Calculated results with some random noise added

| Compound | Space group | System | Theory | Remark | Result |
|---|---|---|---|---|---|
| monoclinic HfO2 | P21/c | Ti substituting for Hf beside N substituting for O | approximate HSE06 | the host may rearrange around N_O(+3) | binding energy (positive if they attract) (N_O(+3) + Ti_Hf(0) → N_O–Ti_Hf(+3)) 1.69 eV |
| alpha-quartz SiO2 | - | Mg substituting for Si with F at an interstitial site as its nearest neighbour | approximate HSE06 | Mg_Si–F_i(+1) can rearrange into a lower defect; the host may rearrange around Mg_Si–F_i(+1); Mg_Si–F_i(0) can rearrange into a lower defect; Mg_Si–F_i can rearrange into a lower defect | energy of the +1/0 transition below the conduction band bottom 6.44 eV |
| diamond cubic Si | - | As_Si-N_Si pair | approximate HSE06 | - | binding energy (attraction positive) for As_Si(+1) + N_Si(-1) → As_Si–N_Si(0) 1.37 eV |
| monoclinic ZrO2 | - | F at a site normally held by O adjacent to one Y atom in place of a host Zr atom | approximate HSE06 | - | E_C − ε(+1/0) 4.85 eV |
| α-Al2O3 | - | N_O-V_O pair | approximate HSE06 | - | stabilization energy of the pair in N_O(-1) + v_O(0) → N_O–v_O(-1) 0.46 eV |
| 4H-SiC | P63mc | F_C-Ge_Si complex | approximate HSE06 | - | binding energy associated with F_C(-1) + Ge_Si(0) → F_C–Ge_Si(-1) 0.54 eV |
| Y3Al5O12 | Ia-3d | Au migration by the interstitial mechanism, garnet, charge -1 | approximate HSE06 | r2SCAN's barrier changed by +0.37 eV from the smaller supercell to the larger, so it may not be converged in the cell's size; In r2SCAN a form with the displaced host atom further from the guest, or the host further rearranged, lies up to 0.9 eV below the lowest compact form | energy barrier for diffusion (excluding formation) (in all three dimensions) 0.87 eV |
| cubic BAs | F-43m | As on B's site next to Be on B's site | approximate HSE06 | - | binding energy for E_F pinned at the conduction band's bottom 0.18 eV |